# Surrogate-model predictions for known or invented materials (not first-principles results)

With ML-HSE06 hybrid DFT, we obtain for Cr4AlLiO8 in P-42m a predicted direct gap Eg^dir of 4.46 eV.
With ML-HSEsol, we obtain for lanthanum orthoantimonate in Pna21 a predicted direct gap Eg^dir of 4.38 eV.
With ML-HSE06 hybrid DFT, we obtain for Nb2Ti3Hf3O4F26 in Pbca a predicted direct gap Eg^dir of 5.60 eV.
Calculations on SrMgS3 in C2/m with ML-r2SCAN meta-GGA yield a predicted direct gap Eg^dir of 2.42 eV.
Calculations on CoCu2YBa2O7 in P-4m2 with ML-r²SCAN+U yield a predicted direct gap Eg^dir of 0.98 eV.
With ML-r²SCAN+rVV10, we obtain for NiCuMg2O4 in Cmme a predicted direct gap Eg^dir of 0.83 eV.
With ML-r²SCAN+U, we obtain for NaLiSc2W4O16 in P-4 a predicted direct gap Eg^dir of 3.79 eV.
Calculations on HfInPSe6 in P1 with ML-r²SCAN+rVV10 yield a predicted direct gap Eg^dir of 1.25 eV.